ZrOs2 deposited on α-Ga2O3 (0001) / ML-DFT (r2SCAN) / interfacial energy γ -1.75 J m-2
Ba3Dy2O6 (I4/mmm), (001) surface / ML-DFT (r2SCAN) / surface energy σ 0.67 J m-2
amorphous B44Co25Si19Y12 oxide / ML-r²SCAN+rVV10 (remark: a learned potential made the glass) / mass density (ρ) 3.24 g/cc
Pd2Ga18EuCa3 (C2/m, No. 12) / ML-DFT (r2SCAN) / rigidity modulus 32.2 GPa
In in Ag at 650 K / ML-DFT (r2SCAN) / segregation free energy at grain boundaries (ΔF_seg) -0.12 eV
a-SiO2/a-HfO2 interface with B–Lu oxide interlayer (cation ratio 50:50) / ML-DFT (r2SCAN) (remark: a learned potential made the glass; this method failed a lab check; the HfO2 is largely crystalline) / ΔVt -0.186 V
Mn2GeLa6 (P21/c) / ML-DFT (r2SCAN) / ΔEf -0.17 eV/atom
InTl3Li2Br6 (Cm, No. 8) / ML-r²SCAN+rVV10 / CBM effective mass 0.55 m0